{"formula": "two-layer Zn3In2S6 slab", "xc": "ML-r2SCAN+rVV10", "remark": "this method failed a lab check", "ideal work of separation [J/m²]": 0.50}
{"formula": "two-layer YO(OH) slab", "xc": "ML-r2SCAN+rVV10", "remark": "this method failed a lab check", "ideal work of separation [J/m²]": 0.67}
{"formula": "two-layer RhSe slab", "xc": "ML-r2SCAN+rVV10", "remark": "this method failed a lab check", "ideal work of separation [J/m²]": 0.54}
{"formula": "two-layer InTeI slab", "xc": "ML-r2SCAN+rVV10", "remark": "this method failed a lab check", "ideal work of separation [J/m²]": 0.20}
{"formula": "bilayer PtI2", "xc": "ML-r2SCAN+rVV10", "remark": "this method failed a lab check", "ideal work of separation [J/m²]": 0.31}
{"formula": "two-layer ZrCl2 slab", "xc": "ML-r2SCAN+rVV10", "remark": "this method failed a lab check", "ideal work of separation [J/m²]": 0.25}
{"formula": "two-layer Nb2AgSe4 slab", "xc": "ML-r2SCAN+rVV10", "remark": "this method failed a lab check", "ideal work of separation [J/m²]": 0.41}
{"formula": "bilayer Ta2InSe6", "xc": "ML-r2SCAN+rVV10", "remark": "this method failed a lab check", "ideal work of separation [J/m²]": 0.32}